Compound & Symmetry & Method & Electronic contribution to the dielectric constant \\
\hline
F5InK2 & Immm & ML-DFT-HSE06 & 1.9 \\
V4Pb2W3O20 & Cmcm & ML-DFT-HSE06 & 4.6 \\
Mg7Ga14Si4Te5Se31 & P-1 & ML-DFT-HSE06 & 6.0 \\
NaO8Ta3 & Ibam & ML-r2SCAN0 & 4.4 \\
C2H4LiO5P & P21/c & ML-r2SCAN+U & 2.3 \\
BeHgSe2 & Pna21 & ML-r2SCAN and r2SCAN+rVV10 & 7.6 \\
KLuTe2 & P-421m & ML-r2SCAN and r2SCAN+rVV10 & 6.3 \\
MoO6TiV & R-3c & ML-HSE06, on the structure from r2SCAN & 8 \\